| Formula | Symmetry | Case | Method | Remark | Result |
|---|---|---|---|---|---|
| GaIrRuTi | #216 | - | ML-r²SCAN | - | modulus of rigidity 134 GPa |
| Cu | Fm-3m | dilute Si solute | ML-r²SCAN | - | heat of solution with respect to the pure elemental solute -0.2 eV |
| CeKSe₂ | #166 | - | ML-r2SCAN+rVV10 | - | electron effective mass m* 17 m0 |
| CsAgCu2Br4 | I222 | - | ML-r2SCAN+rVV10 | - | predicted electronic band gap 2.3 eV |
| Fe₇₂Lu₁₀Zr₃B₁₅ glass (at.%) | - | - | ML-r²SCAN | a learned potential made the glass | formation energy 0.0 eV atom⁻¹ |
| sodium in contact with β-Ga₂O₃(2̄01) | - | - | ML-r2SCAN with HSE06 band edges | this method failed a lab check | Schottky barrier height for electrons -0.1 eV |
| Au₂Ni₇ZnMn | #123 | - | ML-r²SCAN | - | modulus of rigidity 68 GPa |
| Cr(IO3)2 | P21 | - | ML-r2SCAN+U+rVV10 | - | modulus of rigidity 28 GPa |
| europium(III) tungstate | #15 | - | ML-r²SCAN | - | predicted electronic band gap 0.5 eV |
| Sc₄TeSe₅ | #82 | - | ML-r2SCAN+rVV10 | - | formation energy from the elements -1.8 eV atom⁻¹ |
| amorphous As51S39Te10 | - | - | an ML model of a learned potential | - | volumetric mass density 3.7 g cm⁻³ |
| K3TlSb2 | C2/m | - | ML-r²SCAN | - | compression modulus 13 GPa |
| TiZr₃K₈Ge₈O₂₄ (101̄) surface | #11 | - | ML-r²SCAN | - | IP 3.7 eV |
| erbium arsenide in contact with c-BN(001) | - | - | ML-r2SCAN with HSE06 band edges | this method failed a lab check; 4f levels left out | Schottky barrier height for electrons 3.7 eV |
| NiHfRa₂P₂ | #47 | - | ML-r²SCAN | - | modulus of rigidity 23 GPa |
| InTcNb | #129 | - | ML-r²SCAN | - | electrical resistivity at 300 K 29 μΩ-cm |